Neural-network predictions for known or invented materials (not first-principles results).

When Mg3Be3Se4S2 (space group I-4) is calculated with ML-r²SCAN, the ion-clamped dielectric constant is 4.73. We ran ML-r²SCAN on rhombohedral yttrium orthoferrite (space group No. 148) and found that its electronic contribution to the dielectric constant from r2SCAN is 5.09.